Surrogate-model predictions

1. I4/mcm W2B(211) on Cmcm AgCuS(010): ML-estimated r2SCAN+rVV10 (remark: this method failed a lab check: work of separation) interfacial work of separation 2.99 J m-2
2. PaAs(100) on top of Ba2ZnN2(101): ML-estimated r2SCAN+rVV10 (remark: this method failed a lab check: work of separation) interfacial work of separation 1.16 J m-2
3. Cmcm HfGe2(010) on Fm-3m HfN(100): ML-estimated r2SCAN+rVV10 interfacial work of separation 2.54 J m-2
4. Mo(110) on SiC(11−20) (4H structure): ML-estimated r2SCAN+rVV10 (remark: this method failed its lab check) interfacial work of separation 4.11 J m-2
5. LaPb3(111) on top of sodium(111): ML-estimated r2SCAN+rVV10 interfacial work of separation 0.78 J m-2
6. Hf2Ge(101) on top of RbNdSe2(10-14): ML-estimated r2SCAN+rVV10 (remark: this method failed a lab check: work of separation) interfacial work of separation 1.17 J m-2
7. niobium triselenide (10-1) on top of yttrium disilicate (010): ML-estimated r2SCAN+rVV10 (remark: this method failed a lab check: work of separation) interfacial work of separation 0.44 J m-2
8. Pd5B2(201) on top of SrMg2As2(0001): ML-estimated r2SCAN+rVV10 (remark: this method failed a lab check: work of separation) interfacial work of separation 1.88 J m-2